A fitted model's guesses for materials that may not exist (not first-principles results)

ML-DFT (r2SCAN) gives MgZn2MnS4 [I-42m, no. 121] a predicted hydrostatic deformation potential of the lowest direct gap (dE/d ln V) of -3.09 eV.

ML-DFT (r2SCAN) predicts that SrNb2O3(PO4)2 [R-3c, no. 167] has a predicted hydrostatic deformation potential of the lowest direct gap (dE/d ln V) of -2.52 eV.